Estimated by a model fitted to DFT

I4/mmm In(101) on Fm-3m RbCl(100)
functional: ML-predicted r2SCAN+rVV10
remark: this method failed a lab check: work of separation
work of separation W_sep: 0.3 J/m²

TiW(110) [bcc (110)] on top of YCo5(0001)
functional: ML-predicted r2SCAN+rVV10
work of separation W_sep: 4.8 J/m²

NiSi(001) on top of NbGe2(10-11)
functional: ML-predicted r2SCAN+rVV10
work of separation W_sep: 3 J/m²

Pbca PdSe2(001) on P4/nmm BaZrN2(001)
functional: ML-predicted r2SCAN+rVV10
work of separation W_sep: 0.9 J/m²